{"formula": "Ga0.625In0.375P/In0.125Al0.5Ga0.375As heterostructure, (001) orientation, at the in-plane lattice constant of GaAs", "xc": "ML-HSE06 with spin–orbit coupling", "remark": "this method failed a lab check", "Ec(In0.125Al0.5Ga0.375As) - Ec(In0.375Ga0.625P) [eV]": 0.1}
{"formula": "In0.3125Ga0.6875As0.75P0.25/In0.0625Al0.625Ga0.3125As heterostructure, (110) orientation, at the in-plane lattice constant of In0.625Ga0.375P", "xc": "ML-HSE06 with spin–orbit coupling", "remark": "this method failed a lab check", "Ec(In0.0625Al0.625Ga0.3125As) - Ec(In0.3125Ga0.6875As0.75P0.25) [eV]": 0.5}
{"formula": "Al0.5In0.5As/In0.1875Al0.1875Ga0.625As heterostructure, (001) orientation, at the in-plane lattice constant of InAs", "xc": "ML-HSE06 with spin–orbit coupling", "remark": "this method failed a lab check", "Ec(In0.1875Al0.1875Ga0.625As) - Ec(In0.5Al0.5As) [eV]": -0.3}
{"formula": "Zn0.25Mg0.75S0.4375Te0.5625/Zn0.5Mg0.5Se0.6875Te0.3125 on ZnTe(001)", "xc": "ML-HSE06 with spin–orbit coupling", "remark": "this method failed a lab check", "Ec(Zn0.5Mg0.5Se0.6875Te0.3125) - Ec(Zn0.25Mg0.75S0.4375Te0.5625) [eV]": -0.3}
{"formula": "indium phosphide/In0.0625Al0.9375As0.5625Sb0.4375 heterostructure, (001) orientation, at the in-plane lattice constant of GaAs", "xc": "ML-HSE06 with spin–orbit coupling", "remark": "this method failed a lab check", "Ec(In0.0625Al0.9375As0.5625Sb0.4375) - Ec(InP) [eV]": 0.3}
{"formula": "Cd0.8125Zn0.1875Te/Mg0.75Cd0.25Te heterostructure, (001) orientation, at the in-plane lattice constant of Zn0.125Cd0.875Te", "xc": "ML-HSE06 with spin–orbit coupling", "remark": "this method failed a lab check", "Ec(Cd0.25Mg0.75Te) - Ec(Zn0.1875Cd0.8125Te) [eV]": 0.6}
{"formula": "Cd0.8125Zn0.1875Se/AlP0.4375As0.5625 heterostructure, (001) orientation, at the in-plane lattice constant of Zn0.375Cd0.625Se", "xc": "ML-HSE06 with spin–orbit coupling", "remark": "this method failed a lab check", "Ec(AlAs0.5625P0.4375) - Ec(Zn0.1875Cd0.8125Se) [eV]": 0.5}
{"formula": "Zn0.1875Cd0.8125Se/Al0.125Ga0.875As0.1875Sb0.8125 on InAs0.5Sb0.5(001)", "xc": "ML-HSE06 with spin–orbit coupling", "remark": "this method failed a lab check", "Ec(Al0.125Ga0.875As0.1875Sb0.8125) - Ec(Zn0.1875Cd0.8125Se) [eV]": 0.3}